{"compound": "crystalline Pt3Au–a-HfO2 interface", "method": "ML-r2SCAN", "remark": "a learned potential made the glass", "unrelaxed work of separation [J m⁻²]": 1.14}
{"compound": "titanium monosilicide–a-Al2O3 interface, with 2 interfacial O atoms per nm²", "method": "ML-r2SCAN", "remark": "a learned potential made the glass", "unrelaxed work of separation [J m⁻²]": 2.24}
{"compound": "crystalline AlSbC2 on amorphous ZrO2", "method": "ML-r2SCAN", "remark": "a learned potential made the glass", "unrelaxed work of separation [J m⁻²]": 2.32}
{"compound": "crystalline tantalum carbide–a-Al2O3 interface, with 2 interfacial O atoms per nm²", "method": "ML-r2SCAN", "remark": "a learned potential made the glass", "unrelaxed work of separation [J m⁻²]": 3.17}
{"compound": "crystalline MoAlN2–a-HfO2 interface, with 4.5 interfacial O atoms per nm²", "method": "ML-r2SCAN", "remark": "a learned potential made the glass", "unrelaxed work of separation [J m⁻²]": 4.55}
{"compound": "crystalline Ni3Ti on amorphous ZrO2 with 2 O/nm² between them", "method": "ML-r2SCAN", "remark": "a learned potential made the glass", "unrelaxed work of separation [J m⁻²]": 3.93}
{"compound": "Ru3Fe–a-Al2O3 interface, with 2 interfacial O atoms per nm²", "method": "ML-r2SCAN", "remark": "a learned potential made the glass", "unrelaxed work of separation [J m⁻²]": 1.62}
{"compound": "AlSi on amorphous HfSiO4", "method": "ML-r2SCAN", "remark": "a learned potential made the glass", "unrelaxed work of separation [J m⁻²]": 1.60}
{"compound": "Pt3Lu–a-Al2O3 interface", "method": "ML-r2SCAN", "remark": "a learned potential made the glass", "unrelaxed work of separation [J m⁻²]": 1.81}
{"compound": "crystalline TaWC2 on amorphous ZrO2 with 4.5 O/nm² between them", "method": "ML-r2SCAN", "remark": "a learned potential made the glass", "unrelaxed work of separation [J m⁻²]": 3.25}
{"compound": "Co3Zr–a-ZrO2 interface", "method": "ML-r2SCAN", "remark": "a learned potential made the glass", "unrelaxed work of separation [J m⁻²]": 3.15}
{"compound": "crystalline Nb3SiC4 on amorphous ZrO2 with 4.5 O/nm² between them", "method": "ML-r2SCAN", "remark": "a learned potential made the glass", "unrelaxed work of separation [J m⁻²]": 3.47}
{"compound": "Ti3Si–a-Al2O3 interface, with 2 interfacial O atoms per nm²", "method": "ML-r2SCAN", "remark": "a learned potential made the glass", "unrelaxed work of separation [J m⁻²]": 2.96}
{"compound": "crystalline hafnium–a-HfSiO4 interface, with 4.5 interfacial O atoms per nm²", "method": "ML-r2SCAN", "remark": "a learned potential made the glass", "unrelaxed work of separation [J m⁻²]": 2.26}
{"compound": "Bi3Ga–a-SiO2 interface", "method": "ML-r2SCAN", "remark": "a learned potential made the glass", "unrelaxed work of separation [J m⁻²]": 0.05}
{"compound": "crystalline Nb3Rh–a-HfSiO4 interface", "method": "ML-r2SCAN", "remark": "a learned potential made the glass", "unrelaxed work of separation [J m⁻²]": 2.17}
{"compound": "BaTc–a-SiO2 interface", "method": "ML-r2SCAN", "remark": "a learned potential made the glass", "unrelaxed work of separation [J m⁻²]": 2.29}
{"compound": "MgTi–a-HfSiO4 interface", "method": "ML-r2SCAN", "remark": "a learned potential made the glass", "unrelaxed work of separation [J m⁻²]": 1.57}
{"compound": "Ta3Sc on amorphous ZrO2", "method": "ML-r2SCAN", "remark": "a learned potential made the glass", "unrelaxed work of separation [J m⁻²]": 4.24}
{"compound": "MnTa–a-ZrO2 interface, with 4.5 interfacial O atoms per nm²", "method": "ML-r2SCAN", "remark": "a learned potential made the glass", "unrelaxed work of separation [J m⁻²]": 3.53}
{"compound": "crystalline Ti3HfN4–a-ZrO2 interface", "method": "ML-r2SCAN", "remark": "a learned potential made the glass", "unrelaxed work of separation [J m⁻²]": 2.23}
{"compound": "crystalline W3IrN4 on amorphous Al2O3 with 2 O/nm² between them", "method": "ML-r2SCAN", "remark": "a learned potential made the glass", "unrelaxed work of separation [J m⁻²]": 1.73}
{"compound": "crystalline Mo3Tc–a-Al2O3 interface", "method": "ML-r2SCAN", "remark": "a learned potential made the glass", "unrelaxed work of separation [J m⁻²]": 2.18}
{"compound": "Ag3Sr–a-SiO2 interface", "method": "ML-r2SCAN", "remark": "a learned potential made the glass", "unrelaxed work of separation [J m⁻²]": 1.59}